Machine-learning estimates, not calculations

ML-estimated r2SCAN+rVV10 predicts that Fm-3m Rh(110) on Pnma Ca2GeO4(010) (remark: this method failed a lab check: work of separation) has an ideal work of separation (W_sep) of 1.29 J/m^2.
ML-estimated r2SCAN+rVV10 predicts that BAs(111)B (F4̄3m) covered by K₂SnCl₆(111) (Fm3̄m) has an ideal work of separation (W_sep) of 1.07 J/m^2.
ML-estimated r2SCAN+rVV10 predicts that Zr₃AlN(010) (Cmcm) covered by CuMnAs(100) (P4/nmm) has an ideal work of separation (W_sep) of 3.17 J/m^2.
ML-estimated r2SCAN+rVV10 predicts that CdTe(110) (F4̄3m) covered by WTe₂(001) (Pmn2₁) (remark: this method failed a lab check: work of separation) has an ideal work of separation (W_sep) of 0.22 J/m^2.
ML-estimated r2SCAN+rVV10 gives Sc₂C(0001) (P3̄m1) covered by YGe₃(001) (Cmcm) an ideal work of separation (W_sep) of 2.63 J/m^2.
ML-estimated r2SCAN+rVV10 gives Fm-3m Pt(100) on R-3m MoB2(10-14) an ideal work of separation (W_sep) of 4.48 J/m^2.
ML-estimated r2SCAN+rVV10 predicts that LiRhO₂(101̄4) (R3̄m) covered by CoCr₂O₄(100) (Fd3̄m) has an ideal work of separation (W_sep) of 1.68 J/m^2.
ML-estimated r2SCAN+rVV10 gives Fm-3m NdTe(100) on Pnma TiSi(210) an ideal work of separation (W_sep) of 1.3 J/m^2.
ML-estimated r2SCAN+rVV10 gives Re(0001) (P6₃/mmc) covered by AcH₂(111) (Fm3̄m) an ideal work of separation (W_sep) of 2.69 J/m^2.
ML-estimated r2SCAN+rVV10 gives R-3m As(0001) on Fm-3m LiBr(100) (remark: this method failed a lab check: work of separation) an ideal work of separation (W_sep) of 0.23 J/m^2.
ML-estimated r2SCAN+rVV10 predicts that P6/mmm NbB2(11-20) on Pnma SrCaSn(100) (remark: this method failed a lab check: work of separation) has an ideal work of separation (W_sep) of 1.83 J/m^2.
ML-estimated r2SCAN+rVV10 gives Ba₂CaWO₆(110) (I4/m) covered by RbGeI₃(100) (Pm3̄m) an ideal work of separation (W_sep) of 0.87 J/m^2.